# Approximate values from a learned model (not simulated directly)

ML-DD-r2SCANH with spin-orbit coupling gives Mo3Se8 (No. 156) an estimated band-gap energy of 1.38 eV.
ML-DFT-HSE06 predicts that Al4In8Sb6Te9 (No. 8) has an estimated band-gap energy of 1.24 eV.
ML-DFT-HSE06 gives Rb3Ga4Ag2As2P11Se4 (R3m) an estimated band-gap energy of 1.28 eV.
ML-DFT-HSE06 gives Na2SrZnAs2 (Pmc21) an estimated band-gap energy of 0.83 eV.
ML-DFT-HSE06 predicts that SrCrO4 (Pnma) has an estimated band-gap energy of 4.20 eV.
ML-HSEsol gives RbK2NbTe4 (No. 121) an estimated band-gap energy of 1.58 eV.
ML-DD-r2SCANH with spin-orbit coupling gives Ba4SrAl8B2O20 (No. 164) an estimated band-gap energy of 7.75 eV.
ML-DFT-HSE06 gives Ag3NbMg2S6 (No. 143) an estimated band-gap energy of 1.45 eV.
ML-HSE06+D3 predicts that Cd5SnTe6 (No. 164) has an estimated band-gap energy of 0.05 eV.
ML-DFT-HSE06 gives RbPtNpS3 (No. 63) an estimated band-gap energy of 0.00 eV.
ML-DFT-HSE06 gives Cu2Pa4O11 (C2221) an estimated band-gap energy of 3.15 eV.
ML-DD-RSH-CAM with spin-orbit coupling predicts that BaCaMg4Hg2Se8 (I4/mmm) has an estimated band-gap energy of 1.48 eV.
ML-DFT-HSE06 gives Gd3PdO6 (R-3) an estimated band-gap energy of 2.47 eV.
ML-DD-RSH-CAM with spin-orbit coupling gives Na6Sr3Cu2Ge3S13 (No. 1) an estimated band-gap energy of 4.03 eV.
ML-DFT-HSE06 gives SrCaBi2S6 (No. 14) an estimated band-gap energy of 1.77 eV.
ML-DFT-HSE06 predicts that K2PaUS6 (No. 123) has an estimated band-gap energy of 1.55 eV.